O5SiY2 (C2/c); ML-r²SCAN; E_form: -3.65 eV atom⁻¹
AlAsLa2S6 (P21/c); ML-r²SCAN (remark: without LO-TO splitting); highest-frequency Γ mode without LO–TO splitting: 399 cm⁻¹
amorphous SiO2/HfO2 with an oxide layer of 50% Al and 50% Na; ML-r²SCAN (remark: a learned potential made the glass; this method failed a lab check; the HfO2 is largely crystalline); V_th shift: -0.846 V
HfAs (Iba2), (110) surface; an ML model of the study of adsorption in HSE06+D4 (starting from r2SCAN+rVV10's structures); O adsorption energy (HSE06+D4): -2.51 eV
ML PtTe2 on a Re(0001) electrode; ML-r2SCAN+rVV10 with HSE06 band edges (remark: this method failed a lab check); φ_Bn: 0.92 eV
CN6Sb4ScTa8 (P63/mmc); ML-r²SCAN; plasma frequency: 3.61 eV
interface between RuGa and AlN(000-1); ML-r²SCAN; interfacial energy per unit area (γ_int): 2.24 J/m^2
Sr(001) on HfN(001) (rock salt structure); ML-r2SCAN+rVV10 (remark: this method failed a lab check); work of separation W_sep: 1.03 J/m^2
Sc6Al4Sn2O19 (P-3m1); ML-r2SCAN+rVV10; estimated E_gap: 3.64 eV
Na4O4STe (P213); ML-r²SCAN; average linear thermal expansion coefficient at 300 K: 26.4 ppm/K
Cu(001)/PdSi(111) (MnP type) interface; ML-r2SCAN+rVV10 (remark: this method failed a lab check); work of separation W_sep: 2.92 J/m^2
Bi2DyIO4 (P4/mmm), F-on-O substitution (FO); ML-HSE (remark: further charges may be stable; 4f levels left out); (+1/0) thermodynamic transition level above the valence band edge: 2.13 eV
C3Ga9Ge6N20W2 (R3); ML-HSE; high-frequency dielectric constant: 5.51
Ba3O11SrTaTi3 (P-31c); ML-r2SCAN+U; shear modulus G: 90 GPa
Ge2Se4Sn (Pm); ML-r2SCAN+rVV10; E_form: -0.29 eV atom⁻¹
GaSiZr2(001) (Amm2); ML-r²SCAN; surface energy σ: 1.84 J/m^2
Ba0.5Pb0.5Hf0.75Sn0.25O3/YLuO3 on SmScO3(001); an ML model of a dielectric-dependent hybrid + spin-orbit coupling (remark: this method failed a lab check); conduction band discontinuity ΔE_c (positive if higher in YLuO3): 2.52 eV
MgMoNbO6 (Pc); ML-r2SCAN+U; conduction-band effective mass: 3.0 m_e
CuS3Se5Ta3V (Cc); ML-HSE; estimated E_gap: 0.00 eV
Br6CaKLa (P-31c), (Ca_La + La_Ca) defect complex, charge: 0; ML-r2SCAN+rVV10; formation energy of a close antisite pair: 0.35 eV
FePtS6Sb(10-10) (P-31c), from the bulk band edges; ML-HSE; IP: 6.14 eV
Ga2Sr3V3 (Cmcm); ML-r²SCAN; shear modulus G: 20.5 GPa
In (R-3m), isolated Si impurity; ML-r2SCAN+rVV10; enthalpy of dissolution of the solute from its elemental form: 1.15 eV
cubic Ag2O(110) on orthorhombic GeSe(100); ML-r2SCAN+rVV10 with HSE06 band edges; valence band discontinuity ΔE_v (positive if higher in Ag2O): -0.34 eV
AgTe4Ti2 (Fdd2); ML-HSE; estimated E_gap: 0.09 eV
O6Sr3W (P21/c), H interstitial (H_i); ML-DD-RSH-CAM (remark: further charges may be stable); (+1/0) thermodynamic transition level above the valence band edge: 4.75 eV
La2Ni4InGe3 (P-4m2); ML-r²SCAN; estimated E_gap: 0.00 eV
Ba4Ca2LaAgHf8O24 (Pm), (210) surface, from the bulk band edges; ML-r²SCAN; IP: 5.15 eV
cubic SnTe(111) on tetragonal Bi2O2Se(112); ML-r2SCAN+rVV10 with HSE06 band edges; valence band discontinuity ΔE_v (positive if higher in SnTe): 1.79 eV
GeNa (C2/c); ML-r²SCAN; hole eff. mass: 0.66 m_e
chalcopyrite-type CuPN2(101) on orthorhombic PtO2(110); ML-r2SCAN+rVV10 with HSE06 band edges; valence band discontinuity ΔE_v (positive if higher in CuPN2): 0.13 eV
amorphous Zr47W30Y23; ML-r²SCAN (remark: a learned potential made the glass); ΔE_f: 0.28 eV atom⁻¹